amorphous Hf74Ti15Nb11 oxide / ML-r2SCAN with HSE06's shift (remark: a learned potential made the glass; this method failed a lab check) / estimated Tauc gap: 4.27 eV
TmTaC2 in R-3m / ML-r2SCAN / phonon-limited resistivity at 300 K: 25.7 μΩ cm
a-Al0.39Sc0.25Hf0.22Si0.14O0.44N0.82 / ML-r2SCAN with HSE06's shift (remark: a learned potential made the glass; this method failed a lab check) / estimated Tauc gap: 3.69 eV
interface of AlAsP (P content 6.25%) with HgSe grown on In0.3125Al0.6875As(110) / ML-HSE06 + SOC (remark: this method failed a lab check) / hole barrier from the first layer into the second: -0.45 eV
Al0.625Ga0.375P/AlAs0.3125P0.6875 on AlP(001) / ML-HSE06 + SOC (remark: this method failed a lab check) / hole barrier from the first layer into the second: -0.04 eV
IrF5 in C2/c / ML-r2SCAN+rVV10 / shear modulus: 15.7 GPa
ZrCo6As4 in P-6m2, (10-10) surface plane / ML-r2SCAN / work function: 4.42 eV
LiAu in Cmcm / ML-r2SCAN / phonon-limited resistivity at 300 K: 14.2 μΩ cm
CaSnO3/LaScO3 on GdScO3(001) / an ML model of a dielectric-dependent hybrid + SOC (remark: this method failed a lab check) / electron barrier from the first layer into the second: 2.19 eV
cubic PbS(100) with a trigonal La2O2Se(0001) overlayer / ML-r2SCAN+rVV10 with HSE06 band edges / valence offset (film less substrate): -0.83 eV
BaAg in Fdd2, Ag and Ba on each other's sites, charge: 0 / ML-r2SCAN / energy to exchange two nearby atoms: 2.28 eV
amorphous SiO2/HfO2 with a mixed-oxide dipole layer (75% Sc, 25% Ti) / ML-r2SCAN (remark: a learned potential made the glass; this method failed a lab check; the HfO2 is largely crystalline) / threshold shift: -0.080 V
CuPd(110)/BeAl2O4(100) / ML-r2SCAN+rVV10 with HSE06 band edges / electron barrier: 5.52 eV
amorphous La48Sb39Ti13 oxynitride with 25% N / an ML model of a learned potential / density: 5.49 g/cm³
Al0.0625Ga0.9375P/In0.375Al0.625As0.5P0.5 on GaAs(001) / ML-HSE06 + SOC (remark: this method failed a lab check) / electron barrier from the first layer into the second: 0.17 eV
amorphous As49Zr16S28Se7 / ML-r2SCAN with HSE06's shift (remark: a learned potential made the glass; this method failed a lab check) / estimated Tauc gap: 1.41 eV
PrGeSi in Imma / ML-r2SCAN, quasi-harmonic to first order / mean linear thermal expansion at 300 K by r2SCAN: 14.9 10⁻⁶/K
a-Ag0.1Sb0.4Te0.5 / ML-r2SCAN+rVV10 (remark: a learned potential made the glass) / formation energy: 0.04 eV/atom
bilayer NiI2 / ML-r2SCAN+rVV10 (remark: this method failed a lab check) / work of separation: 0.228 J/m²
Rh5Ni3 in Pbam, neutral Rh monovacancy, in the rhodium-rich limit / ML-r2SCAN / defect formation energy: 1.44 eV
Fm-3m Pd(111) on Pnma Sb2Se3(100) / ML-r2SCAN+rVV10 (remark: this method failed a lab check) / work of separation: 1.81 J/m²
SiPo2 in P-3m1, neutral Po monovacancy, in the polonium-rich limit / ML-r2SCAN+rVV10 / defect formation energy: 0.59 eV
cubic BaSnO3(100) with an orthorhombic LaOS(201) overlayer / ML-r2SCAN+rVV10 with HSE06 band edges / valence offset (film less substrate): 2.63 eV
C6H5ON2Cl in P21/c / ML-HSE06 / estimated band gap: 3.78 eV